Compound	Method	Schottky barrier to the conduction band [eV]
Ti(0001)/LiGaO₂(010) interface	ML-r2SCAN+rVV10 with HSE06 band edges	0.74
Re(0001)/Li₂CO₃(001) interface	ML-r2SCAN+rVV10 with HSE06 band edges	3.92
Cd(0001) on SrMoO4(112) (scheelite structure)	ML-r2SCAN+rVV10 with HSE06 band edges	0.90
Y(0001) on ZrSiO4(101) (zircon structure)	ML-r2SCAN+rVV10 with HSE06 band edges	1.61
TiN(001)/YPO₄(100) interface	ML-r2SCAN+rVV10 with HSE06 band edges	2.50
Cu(111)/SnO₂(100) interface	ML-r2SCAN+rVV10 with HSE06 band edges	-0.34
Co(0001)/SnO₂(101) interface	ML-r2SCAN+rVV10 with HSE06 band edges	-0.05
CuZn(110)/quartz-structured GeO₂(0001) interface	ML-r2SCAN+rVV10 with HSE06 band edges	0.50
Ag(001)/Zr-terminated CaZrO₃(010) interface	ML-r2SCAN+rVV10 with HSE06 band edges	2.21
V(110) on SiO2(110) (rutile structure)	ML-r2SCAN+rVV10 with HSE06 band edges	3.48
Ru(0001) on LiNbO3(11−20) (lithium niobate structure)	ML-r2SCAN+rVV10 with HSE06 band edges	1.24
Cd(0001) on BaWO4(101) (scheelite structure)	ML-r2SCAN+rVV10 with HSE06 band edges	2.48
Ta(110)/SnO(001) interface	ML-r2SCAN+rVV10 with HSE06 band edges	-0.13
Cd(0001)/CaF₂(110) interface	ML-r2SCAN+rVV10 with HSE06 band edges	4.03
Au(001)/Ca-terminated CaSnO₃(010) interface	ML-r2SCAN+rVV10 with HSE06 band edges	1.45
CuAu(101)/LaGaO₃(010) interface	ML-r2SCAN+rVV10 with HSE06 band edges	3.16
Ir(111)/WO₃(010) interface	ML-r2SCAN+rVV10 with HSE06 band edges	0.07
Be(0001) on In2O3(0001) (corundum structure)	ML-r2SCAN+rVV10 with HSE06 band edges	-0.33
Ni(001)/WO₃(−101) interface	ML-r2SCAN+rVV10 with HSE06 band edges	0.01
Zn(0001)/SrHfO₃(001) interface	ML-r2SCAN+rVV10 with HSE06 band edges	1.96
Rh(001)/corundum-structured Ga₂O₃(11−20) interface	ML-r2SCAN+rVV10 with HSE06 band edges	1.15
Al(111) on MgF2(100) (rutile structure)	ML-r2SCAN+rVV10 with HSE06 band edges	2.08
In(101)/KBr(110) interface	ML-r2SCAN+rVV10 with HSE06 band edges	2.18
Sb(0001)/MgF₂(101) interface	ML-r2SCAN+rVV10 with HSE06 band edges	3.37
Ni(111)/BeO(11−20) interface	ML-r2SCAN+rVV10 with HSE06 band edges	5.23
Nb(110)/Sn-terminated SrSnO₃(010) interface	ML-r2SCAN+rVV10 with HSE06 band edges	0.13
Cu₃Au(111)/corundum-structured Ga₂O₃(01−12) interface	ML-r2SCAN+rVV10 with HSE06 band edges	1.47
CoAl(110)/SrSnO₃(001) interface	ML-r2SCAN+rVV10 with HSE06 band edges	0.04
Ni(111)/CaWO₄(112) interface	ML-r2SCAN+rVV10 with HSE06 band edges	1.42
Sr(111)/YOF(0001) interface	ML-r2SCAN+rVV10 with HSE06 band edges	1.07
RuAl(110) on Ga2O3(100) (β-gallia structure)	ML-r2SCAN+rVV10 with HSE06 band edges	0.32
Na(110)/Al₂SiO₅(101) interface	ML-r2SCAN+rVV10 with HSE06 band edges	1.64